Machine-learning estimates, not calculations

estimated hybrid DFT (HSE06) run on orthorhombic Si2N2O, interstitial Al (Al(i)) diffusion, q = -1 finished: migration barrier = 1.27 eV
ML-hybrid DFT (HSE06) run on tetragonal ZrO2, interstitial Ni (Ni(i)) diffusion, q = 0 finished: migration barrier = 1.37 eV
estimated hybrid DFT (HSE06) run on rutile SnO2, diffusion of Sn-site Lu via Sn vacancies, q = -5 finished: migration barrier = 3.02 eV
surrogate DFT (r2SCAN) run on zinc-blende AlAs, interstitial Si (Si(i)) diffusion, q = +2 finished: migration barrier = 1.07 eV
estimated DFT (r2SCAN) run on cuprite Cu2O, interstitial Si (Si(i)) diffusion, q = +2 finished: migration barrier = 0.78 eV
ML-estimated DFT (r2SCAN) run on zinc-blende ZnS, interstitial Sn (Sn(i)) diffusion, q = +1 finished: migration barrier = 0.9 eV
ML-predicted DFT (r2SCAN) run on SiGe in F-43m, C migration by the interstitial mechanism, ordered zinc-blende, charge -2 finished: migration barrier = 0.83 eV
surrogate hybrid DFT (HSE06) run on MoS2 in P63/mmc, O migration by the interstitial mechanism, bulk 2H, charge 0 finished: migration barrier = 1.5 eV
surrogate hybrid DFT (HSE06) run on Y3Al5O12 in Ia-3d, N migration by the interstitial mechanism, garnet, charge -3 finished: migration barrier = 1.52 eV
surrogate DFT (r2SCAN) run on zinc-blende BAs, interstitial Bi (Bi(i)) diffusion, q = +1 finished: migration barrier = 1.97 eV
ML-predicted DFT (r2SCAN) run on orthorhombic NiSi, diffusion of Si-site Ge via Si vacancies finished: migration barrier = 1.69 eV
estimated DFT (r2SCAN) run on rhombohedral YOF, interstitial Ti (Ti(i)) diffusion, q = +2 finished: migration barrier = 1.93 eV